Machine-learning estimates, not calculations

At the ML-predicted r2SCAN+rVV10 level, rhombohedral AlF3(01-12) with a rhombohedral B(01-12) overlayer shows an ideal work of separation of 1.87 J/m².
At the ML-predicted r2SCAN+rVV10 level, an Al(111)/ReB2(10−10) stack (remark: this method has passed no lab check, and failed one on pairs that react) shows an ideal work of separation of 3.5 J/m².
According to ML-predicted r2SCAN+rVV10, orthorhombic Hf3AlN(001) with a cubic Pd16S7(110) overlayer has an ideal work of separation of 4.05 J/m².
According to ML-predicted r2SCAN+rVV10, Fd-3m NdMg2(110) on P63/mmc Co(0001) has an ideal work of separation of 2.96 J/m².
At the ML-predicted r2SCAN+rVV10 level, Pd(001) on Ti-ended Ti5Si3(0001) (Mn5Si3 structure) (remark: this method has passed no lab check, and failed one on pairs that react) shows an ideal work of separation of 4.89 J/m².
At the ML-predicted r2SCAN+rVV10 level, tetragonal RbN3(100) with a 3C-Ag(110) overlayer (remark: this method failed a lab check: work of separation) shows an ideal work of separation of 0.49 J/m².
At the ML-predicted r2SCAN+rVV10 level, t-HfO2(100) with a hexagonal NbN(10-10) overlayer (remark: this method failed a lab check: work of separation) shows an ideal work of separation of 1.36 J/m².
According to ML-predicted r2SCAN+rVV10, cubic NbC(100) with a hexagonal TaSi2(10-10) overlayer has an ideal work of separation of 2.57 J/m².
At the ML-predicted r2SCAN+rVV10 level, tetragonal Sr2Nb5O9(001) with a cubic LaS(100) overlayer shows an ideal work of separation of 2.14 J/m².
According to ML-predicted r2SCAN+rVV10, hexagonal CdSe(11-20) with a tetragonal Mo5Ge3(110) overlayer (remark: this method failed a lab check: work of separation) has an ideal work of separation of 1.64 J/m².
According to ML-predicted r2SCAN+rVV10, tetragonal FePt(001) with a cubic NbO(100) overlayer has an ideal work of separation of 4.74 J/m².
According to ML-predicted r2SCAN+rVV10, P6/mmm YGa2(0001) on Pm-3m ScPd3(111) has an ideal work of separation of 2.95 J/m².
At the ML-predicted r2SCAN+rVV10 level, A15 W(100) with a cubic HfRu(110) overlayer shows an ideal work of separation of 4.96 J/m².
At the ML-predicted r2SCAN+rVV10 level, a TiAl(101)/TaSi2(10−11) stack (remark: this method has passed no lab check, and failed one on pairs that react) shows an ideal work of separation of 3.38 J/m².
At the ML-predicted r2SCAN+rVV10 level, P-3m1 Co2AlSi2(0001) on Pm-3m TmAu(110) shows an ideal work of separation of 2.93 J/m².
According to ML-predicted r2SCAN+rVV10, cubic CoSi2(111) with a body-centered cubic W(100) overlayer has an ideal work of separation of 4.95 J/m².
At the ML-predicted r2SCAN+rVV10 level, cubic YbHg(110) with a cubic YH2(111) overlayer shows an ideal work of separation of 1.51 J/m².
According to ML-predicted r2SCAN+rVV10, cubic CrN(100) with an orthorhombic FeAl6(001) overlayer (remark: this method failed a lab check: work of separation) has an ideal work of separation of 1.62 J/m².
At the ML-predicted r2SCAN+rVV10 level, tetragonal CuGaS2(110) with a cubic Bi2Sn2O7(110) overlayer shows an ideal work of separation of 0.71 J/m².
According to ML-predicted r2SCAN+rVV10, a Cd(0001)/B-terminated TaB2(0001) stack (remark: this method has passed no lab check, and failed one on pairs that react) has an ideal work of separation of 1.49 J/m².
According to ML-predicted r2SCAN+rVV10, cubic Bi2Sn2O7(110) with a trigonal Mg3Nb6O11(11-20) overlayer has an ideal work of separation of 2.48 J/m².
According to ML-predicted r2SCAN+rVV10, cubic ZnTe(111)A with a hexagonal CdSe(0001)B overlayer has an ideal work of separation of 1.36 J/m².
According to ML-predicted r2SCAN+rVV10, tetragonal Bi2OS2(001) with a tetragonal WB(001) overlayer (remark: this method failed a lab check: work of separation) has an ideal work of separation of 1.02 J/m².
According to ML-predicted r2SCAN+rVV10, monoclinic Mg3P2O8(011) with a tetragonal NbRu(101) overlayer (remark: this method failed a lab check: work of separation) has an ideal work of separation of 0.94 J/m².